## amorphous Si-Ti-O-N (cation ratio Si:Ti = 54:46, N/(N+O) = 0.33)
ML-r2SCAN results
remark: a learned potential made the glass
predicted gap with tail states: 2.0 eV